Estimates for ideal, clean interfaces

1. Cmcm VB(001) on C2/m Ni3Sn4(20-1): ML-predicted r2SCAN+rVV10 W_sep 3.41 J/m2
2. orthorhombic CoGe2 (110) on a tetragonal ZnCN2 (110) substrate: ML-predicted r2SCAN+rVV10 (remark: this method failed a lab check: work of separation) W_sep 0.84 J/m2
3. hexagonal TaB2 (10-11) on a tetragonal AgInS2 (101) substrate: ML-predicted r2SCAN+rVV10 (remark: this method failed a lab check: work of separation) W_sep 1.13 J/m2
4. NaCl-type HgPo (100) on a hexagonal Cr2AlC (10-10) substrate: ML-predicted r2SCAN+rVV10 W_sep 1.42 J/m2
5. B1 CdO (100) on an α-Li2O (111) substrate: ML-predicted r2SCAN+rVV10 W_sep 0.62 J/m2
6. tetragonal CoSn2 (110) on a monoclinic NbAs2 (20-1) substrate: ML-predicted r2SCAN+rVV10 W_sep 1.6 J/m2
7. tetragonal CrO2 (110) on a cubic HgF2 (111) substrate: ML-predicted r2SCAN+rVV10 (remark: this method failed a lab check: work of separation) W_sep 1.53 J/m2
8. orthorhombic V2C (110) on an A15 W (110) substrate: ML-predicted r2SCAN+rVV10 W_sep 6.91 J/m2
9. P-3m1 CaMg2Sb2(10-11) on P42/mnm NiF2(101): ML-predicted r2SCAN+rVV10 W_sep 0.76 J/m2
10. orthorhombic SrCaGe (100) on an orthorhombic Si2N2O (010) substrate: ML-predicted r2SCAN+rVV10 W_sep 2.49 J/m2
11. NaCl-type TbAs (100) on a defect chalcopyrite ZnAl2Te4 (100) substrate: ML-predicted r2SCAN+rVV10 (remark: this method failed a lab check: work of separation) W_sep 0.33 J/m2
12. tetragonal Nb3Si (100) on an orthorhombic ZnGeN2 (010) substrate: ML-predicted r2SCAN+rVV10 (remark: this method failed a lab check: work of separation) W_sep 3.14 J/m2
13. α-Ga (100) on a hexagonal Hf5Si3 (0001) substrate: ML-predicted r2SCAN+rVV10 W_sep 3.5 J/m2
14. orthorhombic YGe (010) on a trigonal V6C5 (0001) substrate: ML-predicted r2SCAN+rVV10 W_sep 3.28 J/m2
15. D88 Ti5Si3 (10-10) on a cubic PtSn2 (110) substrate: ML-predicted r2SCAN+rVV10 W_sep 2.81 J/m2
16. Ti-terminated Ti2GaC (0001) (211 MAX type) with a Sb (0001) overlayer: ML-predicted r2SCAN+rVV10 (remark: this method has passed no lab check, and failed one on pairs that react) W_sep 2.24 J/m2
17. tetragonal Pd4Se (100) on a cubic Laves phase YPt2 (110) substrate: ML-predicted r2SCAN+rVV10 W_sep 3.46 J/m2
18. B2 SmRh (110) on a CsCl-type PrMg (111) substrate: ML-predicted r2SCAN+rVV10 W_sep 2.27 J/m2
19. cubic CdS (110) on an orthorhombic Rh2S3 (010) substrate: ML-predicted r2SCAN+rVV10 W_sep 0.97 J/m2
20. trigonal IrGe4 (10-10) on an α-Ti3AlC2 (0001) substrate: ML-predicted r2SCAN+rVV10 W_sep 4 J/m2
21. Pd(111) on Pd-ended PdCoO2(0001) (delafossite structure): ML-predicted r2SCAN+rVV10 (remark: this method has passed no lab check, and failed one on pairs that react) W_sep 4.03 J/m2
22. P63/mmc MoTe2(0001) on R-3m B6P(0001): ML-predicted r2SCAN+rVV10 W_sep 0.8 J/m2
23. Pm-3m TmIn3(110) on Fd-3m LaMg2(100): ML-predicted r2SCAN+rVV10 W_sep 2.11 J/m2
24. tetragonal ZnSnP2 (100) on a cubic CaS (100) substrate: ML-predicted r2SCAN+rVV10 W_sep 0.39 J/m2
25. cubic Laves phase LuIr2 (110) on a skutterudite CoSb3 (110) substrate: ML-predicted r2SCAN+rVV10 (remark: this method failed a lab check: work of separation) W_sep 3.15 J/m2
26. cubic ZrRu (110) on a rhombohedral LaCuO2 (01-12) substrate: ML-predicted r2SCAN+rVV10 (remark: this method failed a lab check: work of separation) W_sep 1.86 J/m2
27. cubic SrMg (110) on a tetragonal Nb3Si2 (110) substrate: ML-predicted r2SCAN+rVV10 W_sep 2.37 J/m2
28. cubic LaRu2 (110) on an orthorhombic ZrPtGe (100) substrate: ML-predicted r2SCAN+rVV10 W_sep 4.04 J/m2
29. Ag(001) on TaB(101) (CrB structure): ML-predicted r2SCAN+rVV10 (remark: this method has passed no lab check, and failed one on pairs that react) W_sep 2.33 J/m2
30. Fm-3m CsF(100) on P42/mnm GeO2(110): ML-predicted r2SCAN+rVV10 W_sep 0.46 J/m2
31. NaCl-type ErAs (100) on a tetragonal WB (001) substrate: ML-predicted r2SCAN+rVV10 W_sep 2.01 J/m2
32. orthorhombic ScGe2 (021) on a hexagonal LaGa2 (0001) substrate: ML-predicted r2SCAN+rVV10 W_sep 2.52 J/m2